Estimates for ideal, clean interfaces

crystal; functional; remark; work of separation (WoS) [J/m^2]
cubic GaAs (111)B on α-CaF2 (111); estimated r²SCAN+rVV10; -; 0.42
orthorhombic Ag2O3 (110) on rhombohedral Sb2Te3 (0001); estimated r²SCAN+rVV10; -; 1.37
I4/mmm In(101) on C2/m Y2Si2O7(110); estimated r²SCAN+rVV10; this method failed a lab check: work of separation; 0.52
tetragonal CoPt (101) on MgCu2-type HfMo2 (111); estimated r²SCAN+rVV10; -; 5.02